These calculated values have been blurred a little, so none is exact.

Approximate HSE06 highest TS energy among impurity hops for the N–vacancy pair moving on the O sublattice in rhombohedral LiO<sub>3</sub>Ta (1+ charge state): 1.84 eV.
Applied to the N–vacancy pair moving on the O sublattice in anatase O<sub>2</sub>Ti (1+ charge state) (remark: The lowest form's or the saddle's largest moves, in the smaller cell and then in HSE06, add up to over 0.8 Å, so HSE06's value is less sure), approximate HSE06 gives the highest TS energy among impurity hops as about 0.26 eV.
Density functional theory with approximate r2SCAN puts the highest TS energy among impurity hops for the In–vacancy pair moving on the Zn sublattice in zinc blende SZn (1- charge state) at 0.48 eV.
With exchange and correlation described by approximate r2SCAN, the highest TS energy among impurity hops for Co migration by the vacancy mechanism in Ag (Fm-3m, fcc, on Ag's site, paired with a vacancy of Ag) is 0.14 eV.
The short answer is that the approximate HSE06 highest TS energy among impurity hops for the Cl–vacancy pair moving on the O sublattice in rutile O<sub>2</sub>Sn (3+ charge state) is 0.86 eV.
Approximate HSE06 highest TS energy among impurity hops for the N–vacancy pair moving on the O sublattice in tetragonal OSn (1+ charge state): about 0.9 eV.
For the Ge–vacancy pair moving on the Al sublattice in θ-Al<sub>2</sub>O<sub>3</sub> (2- charge state), the highest TS energy among impurity hops at the approximate HSE06 level of theory is 3.53 eV.
[approximate HSE06] The highest TS energy among impurity hops for the N–vacancy pair moving on the S sublattice in bulk 2H-MoS<sub>2</sub> (1- charge state, unpaired electrons: 2) is 2.83 eV.
For the highest TS energy among impurity hops for the F–vacancy pair moving on the O sublattice in polar orthorhombic HfO<sub>2</sub> (3+ charge state) (remark: The guest and the vacancy have formal charges of one sign, so they may repel, and be kept together only by the definition), the approximate r2SCAN value is 0.6 eV.
If you need the highest TS energy among impurity hops for the Sc–vacancy pair moving on the In sublattice in zinc blende InP (3- charge state), approximate HSE06 gives about 1.14 eV.
Approximate HSE06 predicts the highest TS energy among impurity hops for the Ge–vacancy pair moving on the C sublattice in diamond-cubic C (2- charge state) to be 7.92 eV.
If you need the highest TS energy among impurity hops for Cl migration by the vacancy mechanism in HfSiO4 (I41/amd, zircon-type, on O's site, paired with a vacancy of O, charge +1) (remark: At the highest saddle the closed shell isn't the lowest electronic state), approximate r2SCAN gives 3.78 eV.
Next is the O–vacancy pair moving on the C sublattice in 3C-CSi (2+ charge state), where approximate r2SCAN puts the highest TS energy among impurity hops at about 2.4 eV.
In approximate r2SCAN, the highest TS energy among impurity hops associated with the As–vacancy pair moving on the Si sublattice in 4H-CSi (2- charge state, unpaired electrons: 1) is 2.4 eV.
The approximate r2SCAN result for the highest TS energy among impurity hops of the Si–vacancy pair moving on the Ti sublattice in rock salt NTi (remark: The lowest form has the vacancy as far from the guest as the definition allows, so they may repel, and be kept together only by the definition) is 1.7 eV.
In the approximate r2SCAN description of the Ge–vacancy pair moving on the Ni sublattice in orthorhombic NiSi, the highest TS energy among impurity hops is 1.66 eV.
Turning to the vanadium–vacancy pair moving on the Cu sublattice in fcc Cu, the approximate r2SCAN highest TS energy among impurity hops amounts to 0.1 eV.
